# Properties predicted by machine learning for real and hypothetical materials (not simulated directly)

We ran ML-DFT (r2SCAN) on rhombohedral SrSi(BO3)2 (space group R-3) and found that its electronic permittivity is 2.91.